None of the values below was calculated or measured; each is a machine-learned estimate of what the named method would yield. Some random noise has been added.

Surrogate r2SCAN | the Be(0001)/rhombohedral MoB2-type MoB2(10-14) interface after the addition of N impurities at 2.9e14 cm⁻² (remark: not checked against measurements) | impurity-modified work of separation | about 2.37 J/m2
If surrogate HSE06 is used for one B atom in place of a host Ge atom next to the Co_i defect in SiGe, ordered as zinc blende (the real alloy is random), the resulting binding energy (separated minus paired, all defects neutral) is 1.3 eV.
Result for an extra O atom between lattice sites with the O_As substitutional defect as its nearest neighbour in BAs, surrogate HSE06 level, binding energy (drop in energy from two distant neutral defects to one neutral pair): 3.3 eV.
The surrogate HSE06 value of the neutral-state binding energy for the As-on-Te substitution in the first coordination shell of the Re_Zn substitutional defect in ZnTe (F-43m) is about 2.1 eV.
Within surrogate HSE06, the neutral binding energy (referenced to the two isolated neutral defects, positive if pairing is favoured) for a complex of substitutional Re and one Zn atom in an interstitial position at nearest-neighbour separation in Si comes to 3.03 eV.
The surrogate HSE06 data give the pair stabilization energy (energy saved by combining two neutral defects into a neutral complex) for As substituting for O and a single Mo atom replacing Hf side by side in HfO2 (Pca21) as 2.2 eV.
Going by surrogate r2SCAN, the best-site segregation energy (interface minus semiconductor interior) for interstitial Ni placed at the Hf3Ge2-on-Si(001) interface (remark: an idealized interface) should be about -1.1 eV.
Note on an interface between PtGe2 (CaCl2 type) and Si(110) containing F at an interstitial site (remark: an idealized interface): segregation energy (energy change on moving the dopant from inside the semiconductor to its most stable interface site) with surrogate r2SCAN is about -0.6 eV.
The surrogate r2SCAN+rVV10 functional places the work of separation after relaxation for the RuAl(110)/NaCl(110) (rock salt structure) interface with 9.1 atoms of N per square nanometre (remark: this method failed a lab check: a work of adhesion's change between two substrates) at 0.4 J/m2.
We consider a single N interstitial bound to a cluster of two Ge substituted next to a vacancy in silicon, for which the surrogate HSE06 attachment energy (one extra neutral interstitial joining a neutral cluster, positive if bound) is 3.4 eV.
Within surrogate HSE06, the pair stabilization energy (energy saved by combining two neutral defects into a neutral complex) for an interstitial Pt atom in the first coordination shell of La on the Zn sublattice in wurtzite ZnO comes to 1.1 eV.
Surrogate r2SCAN | one In atom in place of a host Ge atom at the Ge(110) face beneath a layer of Ni3Sn4 (remark: an idealized interface) | best-site segregation energy (interface minus semiconductor interior) | about -1.0 eV
